- Pnma LaRhO3(110) on C2/c BiVO4(010): ML-r2SCAN+rVV10 with HSE06 band edges valence band offset (film relative to the substrate) 1.35 eV
- R-3m NaInS2(10-14) on Pnma ThS2(100): ML-r2SCAN+rVV10 with HSE06 band edges valence band offset (film relative to the substrate) -0.01 eV
- F-43m GaP(110) on F-43m AlSb(110): ML-r2SCAN+rVV10 with HSE06 band edges valence band offset (film relative to the substrate) -0.36 eV
- P-4m2 InGaSb2(100) [zincblende (110)] on F-43m InP(110): ML-r2SCAN+rVV10 with HSE06 band edges valence band offset (film relative to the substrate) 0.95 eV